Machine-learning estimates for materials that may not exist (not first-principles results).

Within ML-r2SCAN+rVV10, Immm Li2PdO2(001) on F-43m BP(110) (remark: this method failed a lab check) is found to have a work of separation of 0.56 J/m².